A fitted model's guesses for real and hypothetical materials (not simulated directly).

Ta(110)/LiNbO3(11−20) interface by ML-r2SCAN+rVV10 with HSE06 band edges → Schottky barrier to the conduction band 0.77 eV
Mg(0001)/Ta2O5(110) interface by ML-r2SCAN+rVV10 with HSE06 band edges → Schottky barrier to the conduction band 0.72 eV
Pt(111)/KBr(001) interface by ML-r2SCAN+rVV10 with HSE06 band edges → Schottky barrier to the conduction band 3.06 eV
Pt(111) on LiTaO3(10−10) (lithium niobate structure) by ML-r2SCAN+rVV10 with HSE06 band edges → Schottky barrier to the conduction band 2.26 eV
Al3Sc(111)/YVO4(110) interface by ML-r2SCAN+rVV10 with HSE06 band edges → Schottky barrier to the conduction band 0.28 eV
Bi(0001)/LiTaO3(10−10) interface by ML-r2SCAN+rVV10 with HSE06 band edges → Schottky barrier to the conduction band 1.58 eV
Cd(0001)/LiTaO3(10−10) interface by ML-r2SCAN+rVV10 with HSE06 band edges → Schottky barrier to the conduction band 0.94 eV
Ba(110)/YOF(0001) interface by ML-r2SCAN+rVV10 with HSE06 band edges → Schottky barrier to the conduction band 0.95 eV
Fe(110)/tetragonal zirconia-type HfO2(001) interface by ML-r2SCAN+rVV10 with HSE06 band edges → Schottky barrier to the conduction band 1.85 eV
Ru(0001)/Ti-terminated PbTiO3(100) interface by ML-r2SCAN+rVV10 with HSE06 band edges → Schottky barrier to the conduction band 0.77 eV
Ru(0001)/NaTaO3(010) interface by ML-r2SCAN+rVV10 with HSE06 band edges → Schottky barrier to the conduction band 0.47 eV
Cu(001)/Ta3N5(110) interface by ML-r2SCAN+rVV10 with HSE06 band edges → Schottky barrier to the conduction band 0.36 eV
Pd(001)/baddeleyite-type HfO2(111) interface by ML-r2SCAN+rVV10 with HSE06 band edges → Schottky barrier to the conduction band 2.40 eV
Rh(111)/Hf-terminated SrHfO3(010) interface by ML-r2SCAN+rVV10 with HSE06 band edges → Schottky barrier to the conduction band 2.93 eV
Ir(001)/GaPO4(01−12) interface by ML-r2SCAN+rVV10 with HSE06 band edges → Schottky barrier to the conduction band 2.81 eV
Ir(001) on ZnTiO3(0001) (ilmenite structure) by ML-r2SCAN+rVV10 with HSE06 band edges → Schottky barrier to the conduction band 2.30 eV
NiAl(110)/ZnWO4(010) interface by ML-r2SCAN+rVV10 with HSE06 band edges → Schottky barrier to the conduction band 0.41 eV
Rh(001)/BeAl2O4(101) interface by ML-r2SCAN+rVV10 with HSE06 band edges → Schottky barrier to the conduction band 4.92 eV
Co(0001)/Sc2O3(110) interface by ML-r2SCAN+rVV10 with HSE06 band edges → Schottky barrier to the conduction band 2.24 eV
Pd(001)/MgO(001) interface by ML-r2SCAN+rVV10 with HSE06 band edges → Schottky barrier to the conduction band 3.97 eV
Pb(111)/Sb2O3(100) interface by ML-r2SCAN+rVV10 with HSE06 band edges → Schottky barrier to the conduction band 1.09 eV
Ta(110) on Si3N4(10−10) (β-silicon nitride structure) by ML-r2SCAN+rVV10 with HSE06 band edges → Schottky barrier to the conduction band 3.05 eV
Sb(0001)/LiF(110) interface by ML-r2SCAN+rVV10 with HSE06 band edges → Schottky barrier to the conduction band 6.35 eV
Zn(0001)/ZnTiO3(0001) interface by ML-r2SCAN+rVV10 with HSE06 band edges → Schottky barrier to the conduction band 1.72 eV